Q: What does ML-r²SCAN+rVV10 with HSE06 band edges give for P63/mmc Ta2AlC(0001) on P42/mnm Bi2MgO6(101) (remark: this method failed a lab check)?
A: The electron barrier is -0.89 eV.